Machine-learning estimates, not calculations

- Cmcm ScGe2(021) on P4/mmm TiAl(101): surrogate r2SCAN+rVV10 work of separation 2.85 J/m^2